Estimates for ideal, clean interfaces

MgSc<sub>2</sub>S<sub>4</sub>(110)/NaO(10-10)
functional: surrogate r2SCAN+rVV10
work of separation: 1.3 J/m²

Pt(111)/Rb<sub>2</sub>PbCl<sub>6</sub>(111)
functional: surrogate r2SCAN+rVV10
remark: this method failed a lab check: work of separation
work of separation: 1.1 J/m²

Fm-3m Rh(110) on P63/mcm Hf5Si3(10-10)
functional: surrogate r2SCAN+rVV10
work of separation: 6 J/m²

Fm-3m Au(111) on Fddd RuGa2(010)
functional: surrogate r2SCAN+rVV10
remark: this method failed a lab check: work of separation
work of separation: 2.7 J/m²

Pm-3m TmIn3(100) on R32 Ni3Se2(10-11)
functional: surrogate r2SCAN+rVV10
work of separation: 1.7 J/m²

BaSrTi<sub>2</sub>O<sub>6</sub>(100) [perovskite (110)]/Cu<sub>3</sub>NbS<sub>4</sub>(110)
functional: surrogate r2SCAN+rVV10
work of separation: 1.2 J/m²

SrZn<sub>2</sub>P<sub>2</sub>(10-11)/MgGeP<sub>2</sub>(110)
functional: surrogate r2SCAN+rVV10
work of separation: 0.6 J/m²

YSe(100)/IrO<sub>2</sub>(110)
functional: surrogate r2SCAN+rVV10
work of separation: 3.5 J/m²